Surrogate-model predictions

With ML-predicted HSE06, we obtain for N at the O position neighboring B at the In position in indium gallium zinc oxide in P2/m (ordered alloy phase) (remark: shallow levels aren't counted) a trap depth Ec − Et (+3/0) of 1.47 eV.
Calculations on Na at the Zr position neighboring Fe at the Hf position in ordered Hf0.5Zr0.5O2 in Pc (ordered alloy phase) with ML-estimated HSE06 (remark: shallow levels aren't counted) yield a trap level Et − Ev (+2/+1) of 0.44 eV.
Calculations on the Cu interstitial neighboring Sc at the Si position in alpha-quartz silicon dioxide in P3_221 with ML-predicted HSE06 yield an E_bind for (Sc_Si–Cu_i)′′ from Sc_Si′ + Cu_i′ (> 0 is attractive) of -0.11 eV.
Calculations on In at the Ga position neighboring As at the O position in monoclinic gallia with ML-predicted HSE06 yield an E_bind for (As_O–In_Ga)^{•••} from As_O^{•••} + In_Ga^{×} (> 0 is attractive) of -0.02 eV.
Calculations on H hopping between interstitial positions in bulk 2H-tungsten(IV) selenide in P6_3/mmc (-1 charge state) with ML-estimated r2SCAN yield a migration barrier of 0.87 eV.
With surrogate HSE06, we obtain for Sb on Ge's site next to interstitial Co in diamond-cubic Ge in Fd-3m an E_bind for (Sb_Ge–Co_i)^{×} from Sb_Ge^{•} + Co_i^{•} + 2 e⁻ (> 0 is attractive) of -0.15 eV.
With ML-predicted HSE06, we obtain for the C interstitial neighboring Ti at the Al position in 2H-aluminium nitride an E_bind for (Ti_Al–C_i)′′ from Ti_Al^{×} + C_i′′ (> 0 is attractive) of 1.29 eV.
With surrogate HSE06, we obtain for the Co interstitial neighboring F at the O position in alpha-aluminium oxide an E_bind for (F_O–Co_i)^{•} from F_O^{•} + Co_i^{×} (> 0 is attractive) of 0.4 eV.
Calculations on Lu on Al's site next to interstitial K in zinc-blende AlAs in F-43m with surrogate HSE06 yield an E_bind for EF at the VBM (> 0 is attractive) of 0.15 eV.
With estimated HSE06, we obtain for F at the O position neighboring C at the Hf position in ferroelectric orthorhombic hafnium dioxide an E_bind for (C_Hf–F_O)^{••} from C_Hf^{•} + F_O^{•} (> 0 is attractive) of 0.69 eV.
Calculations on S migration by the vacancy mechanism in NiSi in Pnma (orthorhombic, on Si's site, paired with a vacancy of Si) with surrogate r2SCAN yield a migration barrier of 1.51 eV.
With ML-estimated HSE06, we obtain for Ta at the Mo position neighboring Ga at the Mo position in 2H-molybdenum(IV) sulfide in P6_3/mmc an E_bind for (Ga_Mo–Ta_Mo)′′′ from Ga_Mo′′ + Ta_Mo′ (> 0 is attractive) of -0.84 eV.
With estimated HSE06, we obtain for S migration by the vacancy mechanism in GaAs in F-43m (zinc-blende, on As's site, paired with a vacancy of As, charge 0) a migration barrier of 2.57 eV.
With ML-HSE06, we obtain for Pd migration by the interstitial mechanism in BeO in P63mc (wurtzite, charge +2) a migration barrier of 1.35 eV.
With estimated r2SCAN, we obtain for Au migration by the interstitial mechanism in InP in F-43m (zinc-blende, charge +1) a migration barrier of 0.7 eV.
Calculations on Li on W's site next to interstitial Fe in 2H-WS2 in P63/mmc with ML-HSE06 (remark: shallow levels aren't counted) yield a trap level Et − Ev (+1/0) of 0.18 eV.
With surrogate HSE06, we obtain for the Li interstitial neighboring the Cu interstitial in rutile germanium oxide in P4_2/mnm (remark: shallow levels aren't counted) a trap depth Ec − Et (+1/0) of 0.2 eV.
With surrogate HSE06, we obtain for Ga on In's site next to interstitial Cl in bixbyite In2O3 in Ia-3 an E_bind for (Ga_In–Cl_i)^{•} from Ga_In^{×} + Cl_i^{•} (> 0 is attractive) of 0.38 eV.
With ML-r2SCAN, we obtain for C migration by the interstitial mechanism in BAs in F-43m (zinc-blende, charge +2) a migration barrier of 1.18 eV.
With estimated HSE06, we obtain for the vanadium interstitial neighboring Mn at the Y position in C-type yttrium(III) oxide (remark: shallow levels aren't counted) a trap depth Ec − Et (-1/-2) of 0.21 eV.
With ML-HSE06, we obtain for the Na interstitial neighboring Ba at the Ti position in rutile titania in P4_2/mnm an E_bind for (Ba_Ti–Na_i)′ from Ba_Ti′′ + Na_i^{•} (> 0 is attractive) of 0.14 eV.
With ML-predicted HSE06, we obtain for an O antisite on the Zr site neighboring La at the Zr position in monoclinic zirconium oxide an E_bind for (La_Zr–O_Zr)^{•} from La_Zr′ + O_Zr^{••} (> 0 is attractive) of 1.36 eV.
With ML-HSE06, we obtain for substitutional Mo neighboring substitutional Be in diamond (carbon) an E_bind for EF at the CBM (> 0 is attractive) of 1.26 eV.
With ML-predicted HSE06, we obtain for Mo at the Ga position neighboring C at the Ga position in wurtzite gallium(III) nitride an E_bind for (C_Ga–Mo_Ga)^{•} from C_Ga^{•} + Mo_Ga^{×} (> 0 is attractive) of 0.61 eV.